Estimates, from a fitted model

# ML-estimated formation enthalpy [eV atom⁻¹]; ML-estimated total thermal conductivity [W m⁻¹ K⁻¹]; ML-estimated Debye temperature [K]; ML-estimated atomic volume [Å³]
DyOs2 = -0.28 10.4 266 17.8
AgO2 = 0.08 13.6 308 12.1
PAg = -0.02 1.42 235 19.2
Hf3O = -1.52 6.8 267 17.1
Si5O25P6 = -2.74 7.2 680 11.7
hexagonal Fe2Se (P6_3/mmc) = -0.21 5.0 257 14.6
HgSb2 = 0.01 10.8 148 28
zinc hexafluorosilicate (ZnSiF6) = -3.20 3.97 415 11.4
HgPbO3 = -0.75 2.82 222 14.5
BaNaB2F9 = -3.45 1.61 265 13.2
LiLaNi4 = -0.28 21.4 317 14.6
La4B2O9 = -3.53 3.43 403 14.2
Tb6LuZr6TaO25 = -3.79 1.43 491 13.0
LiPdTe2 = -0.61 10.8 193 23
Rb3ScO6 = -1.78 1.14 258 18.0
Ba2DyI7 = -1.89 0.388 123 43
BeYb2S4 = -1.91 2.65 285 21
TlSi2 = 0.16 18.8 221 21
CsC3 = 0.11 4.91 169 25
Si2P2O = -1.02 11.2 448 18.2
FeSF = -1.44 4.47 362 14.7
Hf9Ni11 = -0.48 9.8 245 15.6
DyAgTe2 = -1.02 0.89 179 29
P212121 C5H2N4Br2 = 0.32 2.41 200 14.6